Cs3UO4(OH)2·3H2O (C2/c), (10-1)-oriented surface, from the bulk band edges | ML-HSE06 | E_vac − E_VBM 6.30 eV
HfMnZnS4 (P4122), (210)-oriented surface, from the bulk band edges | ML-HSE06 | E_vac − E_VBM 6.00 eV
TlYCl4 (C2/c), (10-1)-oriented surface, from the bulk band edges | ML-r2SCAN+rVV10 | E_vac − E_VBM 7.10 eV
Cs2ZnTe2 (Ibam), (011) surface, from the bulk band edges | ML-HSE06 | E_vac − E_VBM 4.30 eV
Ba5B4S10F2 (C2/c), (10-1)-oriented surface, from the bulk band edges | ML-HSE06 | E_vac − E_VBM 5.65 eV
ZrP2N6 (P42/m), (100)-oriented surface, from the bulk band edges | ML-r2SCAN | E_vac − E_VBM 6.63 eV
Li9ScFe7Cu2O19 (P1), (001) surface, from the bulk band edges | ML-HSE06 | E_vac − E_VBM 5.61 eV
Ba2HfZrN4 (P4mm), (111)-oriented surface, from the bulk band edges | ML-HSE06 | E_vac − E_VBM 3.05 eV
TiMnF6 (Fm-3m), (110) surface, from the bulk band edges | ML-r2SCAN+U | E_vac − E_VBM 7.64 eV
GeZrO4 (P-1), (101)-oriented surface, from the bulk band edges | ML-HSE06 | E_vac − E_VBM 8.40 eV
AuTa16Mo7O48 (P-1), (-211)-oriented surface, from the bulk band edges | ML-r2SCAN | E_vac − E_VBM 4.83 eV
HfAs2O7 (Cc), (010)-oriented surface, from the bulk band edges | ML-r2SCAN | E_vac − E_VBM 9.50 eV
Zn4InAlO7 (P63/mmc), (11-20)-oriented surface, from the bulk band edges | ML-HSE06 | E_vac − E_VBM 6.84 eV
Ca2HfSe4 (Pbam), (101)-oriented surface, from the bulk band edges | ML-r2SCAN+rVV10 | E_vac − E_VBM 5.01 eV
AgTi2H2F11 (P-1), (211)-oriented surface, from the bulk band edges | ML-HSE06 | E_vac − E_VBM 9.06 eV
Pr8O7Br8 (P-4m2), (100)-oriented surface, from the bulk band edges | ML-HSE06 (remark: 4f levels left out) | E_vac − E_VBM 3.67 eV
Y2Te2O (C2/m), (131)-oriented surface, from the bulk band edges | ML-r2SCAN | E_vac − E_VBM 4.89 eV
Rb7Mn2I11 (R3), (10-14)-oriented surface, from the bulk band edges | ML-HSE06 | E_vac − E_VBM 5.96 eV
Fe3OF7 (P2/m), (111)-oriented surface, from the bulk band edges | ML-HSE06 | E_vac − E_VBM 9.99 eV
Li2MgTiO4 (R-3m), (10-14)-oriented surface, from the bulk band edges | ML-HSE06 | E_vac − E_VBM 6.58 eV
Ba3ZnSb2O9 (C2/c), (100)-oriented surface, from the bulk band edges | ML-HSE06 | E_vac − E_VBM 6.07 eV
InV3O9 (P3121), (0001)-oriented surface, from the bulk band edges | ML-HSE06 | E_vac − E_VBM 9.67 eV
CrO3 (Pbcn), (010)-oriented surface, from the bulk band edges | ML-HSE06 | E_vac − E_VBM 9.61 eV
BaGe4O9 (Pca21), (010)-oriented surface, from the bulk band edges | ML-HSE06 | E_vac − E_VBM 9.09 eV
AcSnSe3 (P21/c), (10-2)-oriented surface, from the bulk band edges | ML-r2SCAN+rVV10 | E_vac − E_VBM 4.99 eV
C6H10S2 (P21/c), (110)-oriented surface, from the bulk band edges | ML-r2SCAN+rVV10 | E_vac − E_VBM 5.31 eV
HgS (Cmcm), (011)-oriented surface, from the bulk band edges | ML-r2SCAN+rVV10 | E_vac − E_VBM 5.98 eV
YOF (R-3m), (11-20)-oriented surface, from the bulk band edges | ML-HSE06 | E_vac − E_VBM 6.71 eV
Bi7O5F11 (C2), (10-1)-oriented surface, from the bulk band edges | ML-HSE06 | E_vac − E_VBM 7.21 eV
FeVO4 (Cmcm), (112)-oriented surface, from the bulk band edges | ML-HSE06 | E_vac − E_VBM 8.89 eV
YTiOF5 (I4mm), (101)-oriented surface, from the bulk band edges | ML-r2SCAN | E_vac − E_VBM 8.99 eV
Sr11TiSn3O18 (C2), (001)-oriented surface, from the bulk band edges | ML-r2SCAN | E_vac − E_VBM 3.03 eV